A fitted model's guesses for real and hypothetical materials.

Crystal	Symmetry	Method	Imaginary dielectric function ε2 (interband only) at 1.5 eV
Ge2Ga3Se	Imma	ML-r²SCAN	5.57
orthorhombic La₃Pd₄Te₄	Immm, no. 71	ML-r²SCAN	10.6
trigonal Re₂Co₃Ge	P-3m1, no. 164	ML-r²SCAN	35.2
Zr3Sc11Ni6Pd6Pb8	Pc	ML-r²SCAN	25.4
Ca2PtInO6	P21/c	ML-r²SCAN	1.00
tetragonal ScMn₂Co	P4mm, no. 99	ML-r²SCAN	23.6
monoclinic Ge₆Fe₂Zn	C2/m, no. 12	ML-r²SCAN	26.8
tetragonal Ti₂Pt₂Ag	P4/mbm, no. 127	ML-r²SCAN	25.4
orthorhombic CaYSi₄	Pbam, no. 55	ML-r²SCAN	26.3
LaMg2ZrSc2Pt	P21/c	ML-r²SCAN	26.2
MgMn3As2Ru6	P31m	ML-r²SCAN	35.3
tetragonal SrGa₈	I4/mmm, no. 139	ML-r²SCAN	53.3